Rough figures, taken from calculations and perturbed at random.

The approximate r²SCAN (VASP, on a learned potential's structure, cutoff ev: 450, mesh ang: 32, semicore: True) prediction for the segregation energy per defect of a Σ5(310) grain boundary in Mo with a vacancy at the tight site is about -2.80 eV.
Checked the approximate r²SCAN activation energy of diffusion for vacancy-mediated silicon diffusion on the rhodium sublattice in cubic Rh (rhodium) (Fm-3m, fcc) and got 2.8 eV.
Property: migration barrier (along [1 0 1]); system: Mn(i) migration in monoclinic ZrO2 (zirconia) (P21/c, monoclinic, q=+2, unpaired electrons: 3) (remark: If the spin changes on the way, to 5 unpaired electrons, the barrier in r2SCAN could be as low as 2.84 eV; If the spin changes on the way, to 5 unpaired electrons, the barrier in HSE06 could be as low as 2.46 eV); approximate r²SCAN value: about 2.31 eV.
We report the approximate HSE06 energy relative to the main interface site (in place of Si, in the first atomic layer of Si0.75Ge0.25) for Si0.75Ge0.25 on (001) Si with Zn substitution for either Ge or Si at the interface (1.69·10¹⁴ at./cm²) (remark: the alloy is an ordered stand-in) as about 0.1 eV.
